Estimated by a model fitted to DFT

film of orthorhombic Y3Ge5(010) on β-DyH2(110) by surrogate r²SCAN+rVV10 -> work of separation W_sep 1.43 J m-2
film of B2 YbIn(110) on polar orthorhombic ZrO2(110) by surrogate r²SCAN+rVV10 (remark: this method failed a lab check: work of separation) -> work of separation W_sep 2.48 J m-2
film of B1 ErAs(100) on chalcopyrite AgInTe2(001) by surrogate r²SCAN+rVV10 (remark: this method failed a lab check: work of separation) -> work of separation W_sep 0.66 J m-2
film of tetragonal CuAlS2(110) on orthorhombic LiC(101) by surrogate r²SCAN+rVV10 -> work of separation W_sep 0.71 J m-2
film of cubic ScPd3(111) on face-centered cubic Ac(100) by surrogate r²SCAN+rVV10 -> work of separation W_sep 2.71 J m-2
film of cubic LaMg(110) on hexagonal Ho(10-10) by surrogate r²SCAN+rVV10 -> work of separation W_sep 1.85 J m-2
film of face-centered cubic Pd(110) on tetragonal Ta3B2(100) by surrogate r²SCAN+rVV10 -> work of separation W_sep 5.74 J m-2
film of orthorhombic CaTi2O4(001) on C11b TaNi2(112) by surrogate r²SCAN+rVV10 -> work of separation W_sep 2.15 J m-2
film of orthorhombic CoGe2(110) on trigonal SrZn2As2(10-11) by surrogate r²SCAN+rVV10 (remark: this method failed a lab check: work of separation) -> work of separation W_sep 1.19 J m-2
RuAl(110) on top of Ti2N(101) by surrogate r²SCAN+rVV10 (remark: this method has passed no lab check, and failed one on pairs that react) -> work of separation W_sep 3.62 J m-2
film of NaCl-type InTe(110) on β-Co(100) by surrogate r²SCAN+rVV10 -> work of separation W_sep 2.06 J m-2
film of cubic HfRu(100) on cubic ScAl3(100) by surrogate r²SCAN+rVV10 -> work of separation W_sep 4.71 J m-2
Pm-3m YbHg(110) on R-3m NaN3(11-20) by surrogate r²SCAN+rVV10 (remark: this method failed a lab check: work of separation) -> work of separation W_sep 0.82 J m-2
film of cubic HfW2(100) on A15 Nb3Te(100) by surrogate r²SCAN+rVV10 -> work of separation W_sep 5.6 J m-2
Tl(0001) on top of Y-terminated YB2(0001) by surrogate r²SCAN+rVV10 (remark: this method has passed no lab check, and failed one on pairs that react) -> work of separation W_sep 1.6 J m-2
film of monoclinic CuAl(001) on face-centered cubic Pd(100) by surrogate r²SCAN+rVV10 -> work of separation W_sep 5.24 J m-2
K(110) on Mo-ended SrMoO3(001) (cubic perovskite structure) by surrogate r²SCAN+rVV10 (remark: this method has passed no lab check, and failed one on pairs that react) -> work of separation W_sep 0.79 J m-2
film of MgCu2-type ScNi2(100) on tetragonal Zr9S2(001) by surrogate r²SCAN+rVV10 -> work of separation W_sep 3.75 J m-2
film of hexagonal Zn(0001) on cubic SrSe(100) by surrogate r²SCAN+rVV10 (remark: this method failed a lab check: work of separation) -> work of separation W_sep 0.66 J m-2
Zr(0001) on top of Ni2Si(101) by surrogate r²SCAN+rVV10 (remark: this method has passed no lab check, and failed one on pairs that react) -> work of separation W_sep 4.35 J m-2
film of CrB-type TaB(010) on tetragonal CdGeAs2(110) by surrogate r²SCAN+rVV10 (remark: this method failed a lab check: work of separation) -> work of separation W_sep 3.36 J m-2
P63/mmc Mo2GaC(0001) on Fm-3m Ni(110) by surrogate r²SCAN+rVV10 -> work of separation W_sep 4.96 J m-2
film of cubic Ni3Ge(111) on rhombohedral LiCoO2(0001) by surrogate r²SCAN+rVV10 (remark: this method failed a lab check: work of separation) -> work of separation W_sep 0.96 J m-2
Pb(001) on BN(0001) (layered boron nitride structure) by surrogate r²SCAN+rVV10 (remark: this method failed its lab check) -> work of separation W_sep 0.3 J m-2